{"compound": "WSe₂", "space_group": "P6₃/mmc", "system": "Re-on-W substitution", "method": "ML-r2SCAN+rVV10 with HSE06 band edges", "remark": "further charges may be stable", "(+/0) donor level above the valence band [eV]": 1.08}
{"compound": "Cu4HfSe4", "space_group": "P-43m", "system": "Se on Hf's site", "method": "ML-DFT-HSE06", "remark": "further charges may be stable", "(+/0) donor level above the valence band [eV]": 0.32}
{"compound": "Y₂Ge₃O₉", "space_group": "I2₁3", "system": "Cl-on-O substitution", "method": "ML-DFT-HSE06", "remark": "further charges may be stable", "(+/0) donor level above the valence band [eV]": 4.62}
{"compound": "Ca3SiO", "space_group": "Imma", "system": "Na on Ca's site", "method": "ML-DFT-HSE06", "remark": "further charges may be stable", "(+/0) donor level above the valence band [eV]": 0.01}
{"compound": "PbS", "space_group": "Fm3̄m", "system": "Eu-on-Pb substitution", "method": "ML-DD-RSH-CAM", "remark": "further charges may be stable", "(+/0) donor level above the valence band [eV]": 0.23}
{"compound": "Rb2Pt(GeN)4", "space_group": "Imma", "system": "interstitial H", "method": "ML-r2SCAN with HSE06 band edges", "remark": "further charges may be stable", "(+/0) donor level above the valence band [eV]": 1.63}
{"compound": "SrS₃", "space_group": "P4̄2₁m", "system": "Cl-on-S substitution", "method": "ML-DD-RSH-CAM", "remark": "further charges may be stable", "(+/0) donor level above the valence band [eV]": 0.83}
{"compound": "ordered Sr₀.₅Ca₀.₅F₂", "space_group": "I4₁/a", "system": "F vacancy", "method": "ML-DD-RSH-CAM", "remark": "further charges may be stable", "(+/0) donor level above the valence band [eV]": 8.92}
{"compound": "ordered Hf₀.₇₅Zr₀.₂₅S₂", "space_group": "R3̄m", "system": "N-on-S substitution", "method": "ML-r2SCAN+rVV10 with HSE06 band edges", "remark": "further charges may be stable", "(+/0) donor level above the valence band [eV]": 0.06}
{"compound": "PbTiO3", "space_group": "I4/m", "system": "F on O's site", "method": "ML-DFT-HSE06", "remark": "further charges may be stable", "(+/0) donor level above the valence band [eV]": 2.97}
{"compound": "Ga2O3", "space_group": "Pbcn", "system": "Fe on Ga's site", "method": "ML-r2SCAN with HSE06 band edges", "remark": "further charges may be stable", "(+/0) donor level above the valence band [eV]": 1.46}
{"compound": "Zn2SnGeAs4", "space_group": "I-4", "system": "Sn vacancy", "method": "ML-r2SCAN with HSE06 band edges", "remark": "further charges may be stable", "(+/0) donor level above the valence band [eV]": 0.26}
{"compound": "ordered Ge₀.₁₂₅Si₀.₈₇₅", "space_group": "P4̄3m", "system": "Sb-on-Ge substitution", "method": "ML-r2SCAN with HSE06 band edges", "remark": "further charges may be stable", "(+/0) donor level above the valence band [eV]": 0.92}
{"compound": "CdCu₂SiTe₂S₂", "space_group": "Fmm2", "system": "In-on-Cd substitution", "method": "ML-DD-RSH-CAM", "remark": "further charges may be stable", "(+/0) donor level above the valence band [eV]": 0.92}
{"compound": "SrGe₂O₅", "space_group": "P4₃", "system": "Co-on-Sr substitution", "method": "ML-DD-RSH-CAM", "remark": "further charges may be stable", "(+/0) donor level above the valence band [eV]": 2.14}
{"compound": "Bi₂Te₃", "space_group": "R3̄m", "system": "interstitial H", "method": "ML-DFT-HSE06", "remark": "further charges may be stable", "(+/0) donor level above the valence band [eV]": 0.76}